| Compound | Space group | System | Functional | Ionization energy [eV] |
|---|---|---|---|---|
| Na2CuF4 (001) surface | Cmce, #64 | from the bulk band edges | ML-r²SCAN | 6.04 |